Surrogate-model predictions

Ca2GeO4 [I4/mmm] by ML-r²SCAN0 (remark: without LO-TO splitting) => maximum zone-center phonon frequency (no LO-TO splitting) 759 cm⁻¹
SnSe5 [#12] by ML-r²SCAN+rVV10 (remark: without LO-TO splitting) => maximum zone-center phonon frequency (no LO-TO splitting) 259 cm⁻¹
CaMoWO5 [#15] by ML-r²SCAN+U (remark: without LO-TO splitting) => maximum zone-center phonon frequency (no LO-TO splitting) 807 cm⁻¹
V4MoPo8 [#194] by ML-r²SCAN (remark: without LO-TO splitting) => maximum zone-center phonon frequency (no LO-TO splitting) 242 cm⁻¹